Estimated by a model fitted to DFT

Formula & Method & Remark & Work of separation [J/m²] \\
\hline
cubic CoGa (110) on fcc palladium (100) & ML-r2SCAN+rVV10 & - & 3.9 \\
orthorhombic strontium pyrotantalate (010) on rhombohedral aluminum fluoride (11-20) & ML-r2SCAN+rVV10 & - & 0.7 \\
chalcopyrite copper indium telluride (001) on rock-salt sodium iodide (100) & ML-r2SCAN+rVV10 & - & 0.2 \\
CsCl-type HoHg (100) on tetragonal Nb5Ge3 (211) & ML-r2SCAN+rVV10 & - & 3.2 \\
Pbcn FeAl3Si2(001) on Pbam PbZrO3(001) & ML-r2SCAN+rVV10 & this method failed a lab check: work of separation & 2.2 \\
R-3m PdCoO2(0001) on P63/mmc BN(0001) & ML-r2SCAN+rVV10 & this method failed a lab check: work of separation & 1.3 \\
L12 trinickel silicide (110) on orthorhombic SrN6 (011) & ML-r2SCAN+rVV10 & this method failed a lab check: work of separation & 1.2 \\
hexagonal LaZn5 (0001) on cubic cadmium telluride (111)B & ML-r2SCAN+rVV10 & this method failed a lab check: work of separation & 1.1 \\
P42/mnm IrO2(110) on C2/c LaNbO4(110) & ML-r2SCAN+rVV10 & this method failed a lab check: work of separation & 1.5 \\
platinum (111) bonded to tantalum monoboride (101) (CrB type) & ML-r2SCAN+rVV10 & this method has passed no lab check, and failed one on pairs that react & 5.2 \\
rhombohedral nickel carbide (10-14) on orthorhombic V3B4 (001) & ML-r2SCAN+rVV10 & - & 5.3 \\
P63/mmc PtSn(10-11) on Pnma Ir3Si4(100) & ML-r2SCAN+rVV10 & - & 3 \\